formula; theory; remark; result
In0.125Ga0.875As0.6875P0.3125/InGaAs (6.25% In) heterojunction grown on GaAs(001); ML-HSE06 + SOC; this method failed a lab check; VBO (In0.125Ga0.875As0.6875P0.3125 relative to In0.0625Ga0.9375As) -0.1 eV
In0.125Ga0.875As0.1875Sb0.8125/InAlAs (6.25% In) heterojunction grown on GaSb(001); ML-HSE06 + SOC; this method failed a lab check; VBO (In0.125Ga0.875As0.1875Sb0.8125 relative to In0.0625Al0.9375As) 0.7 eV
GaAsP (31.25% P)/GaAsSb (93.75% Sb) heterojunction grown on InP(110); ML-HSE06 + SOC; this method failed a lab check; VBO (GaAs0.6875P0.3125 relative to GaAs0.0625Sb0.9375) -0.8 eV
AlP/GaAsP (56.25% P) heterojunction grown on InP(110); ML-HSE06 + SOC; this method failed a lab check; VBO (AlP relative to GaAs0.4375P0.5625) -0.7 eV
InAlP (25% In)/Al0.6875Ga0.3125As0.75P0.25 heterojunction grown on In0.5Al0.5P(001); ML-HSE06 + SOC; this method failed a lab check; VBO (In0.25Al0.75P relative to Al0.6875Ga0.3125As0.75P0.25) -0.4 eV
In0.0625Al0.125Ga0.8125As0.3125Sb0.6875/InAs heterojunction grown on InP(001); ML-HSE06 + SOC; this method failed a lab check; VBO (In0.0625Al0.125Ga0.8125As0.3125Sb0.6875 relative to InAs) 0.4 eV
Al0.0625Ga0.9375As0.125Sb0.875/In0.6875Ga0.3125As0.6875Sb0.3125 on GaSb(001); ML-HSE06 + SOC; this method failed a lab check; VBO (Al0.0625Ga0.9375As0.125Sb0.875 relative to In0.6875Ga0.3125As0.6875Sb0.3125) 0.2 eV
Al0.75Ga0.25P/Al0.6875Ga0.3125As0.5625P0.4375 on In0.4375Ga0.5625P(001); ML-HSE06 + SOC; this method failed a lab check; VBO (Al0.75Ga0.25P relative to Al0.6875Ga0.3125As0.5625P0.4375) -0.2 eV
ZnSe0.0625Te0.9375/Zn0.625Mg0.375Se0.25Te0.75 on ZnSe(001); ML-HSE06 + SOC; this method failed a lab check; VBO (ZnSe0.0625Te0.9375 relative to Zn0.625Mg0.375Se0.25Te0.75) 0.4 eV
InGaAs (75% In)/AlAsSb (56.25% Sb) heterojunction grown on AlAs(001); ML-HSE06 + SOC; this method failed a lab check; VBO (In0.75Ga0.25As relative to AlAs0.4375Sb0.5625) 0.0 eV
InAsP (31.25% P)/MgSeTe (68.75% Te) heterojunction grown on GaSb(001); ML-HSE06 + SOC; this method failed a lab check; VBO (InAs0.6875P0.3125 relative to MgSe0.3125Te0.6875) 0.7 eV
GaAsP (12.5% P)/AlGaAs (81.25% Al) heterojunction grown on In0.125Ga0.875P(001); ML-HSE06 + SOC; this method failed a lab check; VBO (GaAs0.875P0.125 relative to Al0.8125Ga0.1875As) 0.4 eV
In0.1875Ga0.8125P/AlAs0.3125P0.6875 on GaAs(001); ML-HSE06 + SOC; this method failed a lab check; VBO (In0.1875Ga0.8125P relative to AlAs0.3125P0.6875) 0.4 eV
AlGaP (81.25% Al)/In0.75Ga0.25As0.5P0.5 heterojunction grown on InP(001); ML-HSE06 + SOC; this method failed a lab check; VBO (Al0.8125Ga0.1875P relative to In0.75Ga0.25As0.5P0.5) -0.3 eV
InAlSb (93.75% In)/InSb heterojunction grown on InSb(110); ML-HSE06 + SOC; this method failed a lab check; VBO (In0.9375Al0.0625Sb relative to InSb) 0.0 eV
ZnCdTe (18.75% Zn)/MgTe heterojunction grown on In0.6875Al0.3125Sb(110); ML-HSE06 + SOC; this method failed a lab check; VBO (Zn0.1875Cd0.8125Te relative to MgTe) 0.8 eV